Neural-network predictions for known or invented materials (not calculations)

ML-r2SCAN meta-GGA run on ScHfN2 (P-3m1), (0001) surface finished: surface energy = 2.53 J m-2
ML-r2SCAN meta-GGA run on V2Pd2C (R-3m) (remark: without LO-TO splitting) finished: highest Γ-point phonon frequency = 664 cm-1
an ML model of a dielectric-dependent hybrid + spin-orbit coupling run on SrₓPb₁₋ₓSnO₃ (x = 0.5)/BaSnO₃, (001) orientation, at the in-plane lattice constant of SrZr₀.₂₅Hf₀.₇₅O₃ (remark: this method failed a lab check) finished: valence band offset ΔE_v (positive if lower in BaSnO₃) = 0.90 eV
ML-r2SCAN+rVV10 run on amorphous (Sn₀.₇₄Zr₀.₂₆)O₂ (remark: a learned potential made the glass) finished: mass density ρ_m = 6.25 g/cm^3
ML-r2SCAN meta-GGA run on film of Ni₂Si on diamond(001) finished: areal energy density of the interface = 4.04 J m-2
ML-r2SCAN+rVV10 run on Fr₂PuO₂Cl₄ (C2/m) finished: electron effective mass m* = 18.9 m0
ML-r2SCAN meta-GGA run on Ga in Al at 750 K finished: Gibbs free energy of grain boundary segregation = -0.24 eV
ML-r2SCAN with HSE06 band edges run on K₈FeSb₇S₁₆ (P1̄), substitutional N on the Sb site, Δμ at the growth limit of lowest defect ΔH_f (remark: further charges may be stable) finished: defect formation energy at mid-gap = 2.59 eV